Machine-learned estimates follow: all values approximate what the named method would give, and none is a calculation or measurement. Some random noise has been added.

Q: What is the ML-estimated r2SCAN separation energy per unit area (after relaxation, impurity kept on the side that minimizes the energy) for an overlayer of Cu(001) on α-cristobalite-type SiO2(101) with an amount of C equivalent to 0.31 ML at the buried interface (remark: not checked against measurements)? A: 0.01 J/m².
When the interface between Sb(0001) and rock salt-type KCl(001) containing 2.6 H atoms per square nanometre (remark: not checked against measurements) is treated with ML-estimated r2SCAN, the interfacial work of separation (both surfaces relaxed, impurity retained by the one that binds it more strongly) is 0.0 J/m².
For Cu(111) on Sr-ended SrMoO3(001) (cubic perovskite structure) with F at 0.27 monolayer coverage where the two meet (remark: this method has passed no lab check, and failed one on pairs that react), the relaxed work of separation expected from ML-estimated r2SCAN+rVV10 is 0.75 J/m².
For the relaxed work of separation (cost per unit area of detaching the film, with the impurity on the more favourable face) for the V(110)/orthorhombic perovskite-type LaInO3(100) boundary decorated with 6.4e14 H atoms per square centimetre (remark: not checked against measurements), the ML-estimated r2SCAN value is about 2.4 J/m².
The ML-estimated r2SCAN+rVV10 interfacial work of separation (both surfaces relaxed, impurity retained by the one that binds it more strongly) for a layer of Rh(111) on a substrate of Pt-ended delafossite-type PtCoO2(0001) with F at an areal density of 12.5 nm^-2 sandwiched between them (remark: this method has passed no lab check, and failed one on pairs that react) is 2.90 J/m2.
With exchange and correlation described by ML-estimated r2SCAN+rVV10, the film-substrate work of separation (including relaxation, with the impurity remaining on the surface where it is more stable) for Cu3Au(111) on IrO2(101) (rutile structure) with Cl at 0.19 monolayer coverage where the two meet (remark: this method has passed no lab check, and failed one on pairs that react) is about 1.1 J/m2.
Note on NiAl(110) in contact with anti-rutile-type Ti2N(110) across an interface containing O at an areal density of 4.8 nm^-2 (remark: not checked against measurements): relaxed adhesion energy (work per area to split the interface, minimized over which surface keeps the impurity) with ML-estimated r2SCAN is about 1.07 J/m2.
Here the relaxed work of separation (impurity left on the energetically preferred surface) for an overlayer of Ta(110) on baddeleyite-type HfO2(-111) with B impurities at 8.0e14 cm⁻² at the buried interface (remark: not checked against measurements) is given by ML-estimated r2SCAN as 1.21 J/m².
For an interface holding 6.1e14 atoms/cm² of S between Ag(001) and Ta-ended Ta2AlC(0001) (211 MAX structure) (remark: this method has passed no lab check, and failed one on pairs that react), the relaxed interfacial work of separation expected from ML-estimated r2SCAN+rVV10 is about 0.8 J/m2.
